ML estimates (not first-principles results):

compound  symmetry  theory  bandgap (r2SCAN, SOC not included) [eV]
C8H14Rh6S2Zn  No. 2  ML-r²SCAN  0.66
SnSO3  Pnma  ML-r²SCAN  3.70
Rb2AuSn  No. 63  ML-r²SCAN  0.51
TaVNiTe2O10  No. 2  ML-r²SCAN  2.36
C10H7ClN4O7  No. 2  ML-r²SCAN  2.26
NaBr  Pm-3m  ML-r²SCAN  4.19
KRa6Na3Li2F18  No. 33  ML-r²SCAN  6.98
C24H20I8N2  No. 24  ML-r²SCAN  1.54
Cs2Th(BO3)2  No. 166  ML-r²SCAN  4.70
Cs4RbSbAs2P2O15  C2/c  ML-r²SCAN  4.06
CaCo2O3  No. 139  ML-r²SCAN  1.30
K2LiVS4  No. 70  ML-r²SCAN  1.77